Estimated by a model fitted to DFT

Compound, Space group, System, Method, Remark, Result
fluorite-type CaF2, -, "Si–vacancy pair moving on the Ca sublattice, 2- charge state", estimated r²SCAN, -, migration barrier 1.64 eV
β-Si3N4, -, "C–vacancy pair moving on the N sublattice, 2- charge state", ML-predicted HSE06, -, migration barrier 4.89 eV
ZB InP, -, C_P–Co_i complex, surrogate HSE06, shallow levels aren't counted, transition level above valence band (+1/0) 0.67 eV
cubic Y2O3, Ia-3, Ti on Y's site next to Zr on Y's site, estimated HSE06, shallow levels aren't counted, transition level below conduction band (0/-1) 0.39 eV
4H-SiC, P6_3mc, B_C–Se_Si complex, ML-predicted HSE06, -, binding energy (positive if they attract) (B_C(-1) + Se_Si(0) → B_C–Se_Si(-1)) 0.92 eV
wurtzite GaN, P6_3mc, Cd_Ga–Cl_i complex, estimated HSE06, -, binding energy (positive if they attract) (between neutral defects) 2.78 eV
zinc-blende AlAs, F-43m, O on As's site next to a vacancy of As, estimated HSE06, -, binding energy (positive if they attract) (Fermi level at the conduction band's bottom) 0.6 eV
wurtzite BeO, P6_3mc, Ga_Be–Co_i complex, surrogate HSE06, -, binding energy (positive if they attract) (Ga_Be(+1) + Co_i(+1) → Ga_Be–Co_i(+2)) -0.71 eV
rutile SnO2, -, Na_Sn–Ni_i complex, estimated HSE06, shallow levels aren't counted, transition level above valence band (0/-1) 1.24 eV
monoclinic Ga2O3, -, Te_O–F_i complex, surrogate HSE06, shallow levels aren't counted, transition level above valence band (+4/+3) 0.46 eV
2H-WS2, -, Cl_S–Cu_W complex, ML-estimated HSE06, -, binding energy (positive if they attract) (between neutral defects) 2.17 eV
m-HfO2, -, Nb_Hf–P_O complex, ML-HSE06, shallow levels aren't counted, transition level above valence band (-1/-2) 4.77 eV
molybdenite (MoS2), P6_3/mmc, F_i–Li_i complex, ML-estimated HSE06, -, binding energy (positive if they attract) (F_i(-1) + Li_i(+1) → F_i–Li_i(0)) 0.6 eV
monoclinic ZrO2, P21/c, B on Zr's site next to Li on Zr's site, estimated HSE06, shallow levels aren't counted, transition level below conduction band (-1/-2) 3.81 eV
HfSiO4, I41/amd, Zn on Si's site next to a vacancy of Si, estimated HSE06, shallow levels aren't counted, transition level above valence band (0/-1) 1.73 eV
zinc-blende GaP, -, "Au hopping between interstitial positions, 1- charge state", ML-r²SCAN, -, migration barrier 0.68 eV
ordered Hf0.5Zr0.5O2, Pc, "Be_i–O_i complex, ordered arrangement of the alloy atoms", ML-HSE06, -, binding energy (positive if they attract) (Be_i(+2) + O_i(-2) → Be_i–O_i(0)) 1.21 eV
alpha-Al2O3, -, F_O–P_Al complex, ML-HSE06, shallow levels aren't counted, transition level above valence band (+1/-1) 5.6 eV
CoSi2, Fm-3m, "Cl migration by the vacancy mechanism, fluorite-type, on Si's site, paired with a vacancy of Si", ML-predicted r²SCAN, -, migration barrier 1.97 eV
zinc-blende Si0.5Ge0.5, -, "Sb_Si–N_i complex, ordered arrangement of the alloy atoms", surrogate HSE06, -, binding energy (positive if they attract) (Sb_Si(+1) + N_i(0) → Sb_Si–N_i(+1)) 0.12 eV
2H-AlN, -, Br_N–Li_Al complex, estimated HSE06, -, binding energy (positive if they attract) (Br_N(+2) + Li_Al(0) → Br_N–Li_Al(+2)) 1.64 eV
bixbyite Sc2O3, -, "Ca–vacancy pair moving on the Sc sublattice, 4- charge state", ML-estimated r²SCAN, -, migration barrier 2.61 eV
MgO, Fm-3m, F_O–Ge_Mg complex, surrogate HSE06, -, binding energy (positive if they attract) (Fermi level at mid-gap) -0.97 eV
2H-WSe2, -, In_W–P_Se complex, estimated HSE06, -, binding energy (positive if they attract) (In_W(-1) + P_Se(-1) → In_W–P_Se(-2)) -0.35 eV
zinc-blende ZnTe, -, "Br hopping between interstitial positions, 1+ charge state", estimated r²SCAN, -, migration barrier 0.59 eV
cubic BAs, -, Sc_B–Si_As complex, ML-estimated HSE06, -, binding energy (positive if they attract) (Fermi level at the valence band's top) 0.19 eV
cuprite Cu2O, -, "F hopping between interstitial positions, 1+ charge state", ML-estimated r²SCAN, -, migration barrier 1.04 eV
orthorhombic NiSi, -, Pt–vacancy pair moving on the Si sublattice, estimated r²SCAN, -, migration barrier 1.8 eV
hexagonal La2O3, -, "C–vacancy pair moving on the O sublattice, 2+ charge state", ML-predicted r²SCAN, -, migration barrier 1.05 eV
Si, Fd-3m, "C migration by the interstitial mechanism, diamond-cubic, charge -2", ML-r²SCAN, -, migration barrier 0.64 eV
h-BN, P63/mmc, Mn on B's site next to Ti on B's site, surrogate HSE06, -, binding energy (positive if they attract) (between neutral defects) 1.52 eV
rhombohedral LaAlO3, R-3c, Cu on Al's site next to interstitial Co, estimated HSE06, -, binding energy (positive if they attract) (Cu_Al(0) + Co_i(+2) → Cu_Al–Co_i(+2)) 1.07 eV